{"compound": "La3Sn2Zn2", "space_group": "No. 71", "method": "ML-PBEsol + spin-orbit coupling", "bulk resistivity at room temperature [μΩ·cm]": 116}